Learned estimates of DFT results for materials that may not exist (not simulated directly).

Q: What does ML-r²SCAN+rVV10 give for the (11-20) face of YNi10Ir2 (space group P-6m2)?
A: The γ_surf is 2.45 J/m².

Task: estimate the ML-DFT-r2SCAN result for the (11-20) surface of HfBeGe (space group P-6m2).
Answer: γ_surf 2.10 J/m²

Q: What does ML-DFT-r2SCAN give for the (02-21) face of Na3PdC2 (space group R-3m)?
A: The γ_surf is 0.41 J/m².

Task: estimate the ML-r²SCAN+rVV10 result for the (102) face of AgMgRhS3 (space group I-42d).
Answer: γ_surf 0.88 J/m²